Surrogate-model predictions for real and hypothetical materials:

With ML-DFT (r2SCAN), we obtain for Zn5Ni4Pd4Pt6 (P4/mmm) an E_form (SOC) of -0.3 eV per atom.